Estimated by a model fitted to DFT

ML-estimated r2SCAN+rVV10 gives Ag(111)/Nb-terminated Nb$_{2}$AlC(0001) (remark: this method has passed no lab check, and failed one on pairs that react) an interfacial cleavage energy of 3.28 J m-2.

ML-estimated r2SCAN+rVV10 predicts that Pm-3m ErMg(111) on P63/mmc Mg(0001) has a work of separation (WoS) of 1.71 J m-2.

ML-estimated r2SCAN+rVV10 predicts that the cubic SrHg(100)/trigonal Co$_{2}$AlSi$_{2}$(0001) interface has a work of separation (WoS) of 2.26 J m-2.

ML-estimated r2SCAN+rVV10 gives Fd-3m LuIr2(110) on P42/nmc ZrO2(100) (remark: this method failed a lab check: work of separation) a work of separation (WoS) of 1.9 J m-2.

ML-estimated r2SCAN+rVV10 predicts that Ir(111)/ThO$_{2}$(110) (remark: this method failed a lab check: a work of adhesion's change between two substrates) has an interfacial cleavage energy of 1.35 J m-2.

ML-estimated r2SCAN+rVV10 predicts that the trirutile MgSb$_{2}$O$_{6}$(100)/cubic CsPbF$_{3}$(100) interface has a work of separation (WoS) of 0.62 J m-2.

ML-estimated r2SCAN+rVV10 gives the hexagonal Si$_{3}$N$_{4}$(10$\bar{1}$0)/rhombohedral TlBiTe$_{2}$(0001) interface a work of separation (WoS) of 0.62 J m-2.

ML-estimated r2SCAN+rVV10 gives the tetragonal Zr$_{5}$Te$_{4}$(100)/rhombohedral Ni$_{3}$S$_{2}$(01$\bar{1}$2) interface a work of separation (WoS) of 1.9 J m-2.

ML-estimated r2SCAN+rVV10 gives the orthorhombic Ni$_{3}$B(001)/tetragonal Ta$_{2}$Se(001) interface a work of separation (WoS) of 1.53 J m-2.

ML-estimated r2SCAN+rVV10 predicts that the orthorhombic PtSi(100)/rhombohedral Ti$_{8}$C$_{5}$(01$\bar{1}$5) interface has a work of separation (WoS) of 3.25 J m-2.

ML-estimated r2SCAN+rVV10 predicts that R-3m PtCoO2(01-12) on P63/mmc Cr2AlC(10-10) has a work of separation (WoS) of 2.53 J m-2.

ML-estimated r2SCAN+rVV10 gives the cubic ZrRu(111)/tetragonal Cr$_{5}$B$_{3}$(001) interface a work of separation (WoS) of 4.86 J m-2.